ML estimates for real and hypothetical materials (not simulated directly).

Task: estimate the ML-r2SCAN+U and HSE06 result for CaVSi2O7 (C2, #5).
Answer: piezoelectric voltage constant g_33 maximized over crystal orientation 58 mV m/N

Q: What does ML-r2SCAN+U give for Hf3Zn3GePt2O18 (I41/a)?
A: The density is 8.44 g/cm³.

Task: estimate the ML-r2SCAN+rVV10 and PBEsol+U result for HgAl2Te4 (I-42m, #121).
Answer: max. thickness-shear k² 0.9 %

Task: estimate the ML-DFT (r2SCAN) result for Ca2ZrIr4Al3 (P-4m2).
Answer: α_s (opaque sample) 45.8 %

Task: estimate the ML-r2SCAN with spin–orbit coupling result for C10H18Y2N2O12 (C2, #5).
Answer: conduction band spin-splitting energy 0.1 meV

Q: What does ML-DFT (r2SCAN) give for AlSi2PtAu (P-1, #2)?
A: The R at λ = 450 nm is 50.3 %.

Q: What does ML-DFT (r2SCAN) give for Sr7Cl2F12 (P-6, #174)?
A: The maximum longitudinal piezoelectric modulus e is 0.23 C/m².

Task: estimate the ML-r2SCAN and HSE06 result for RhGaCr4S8 (P1, #1).
Answer: maximum d_33 over all directions 2.2 pC/N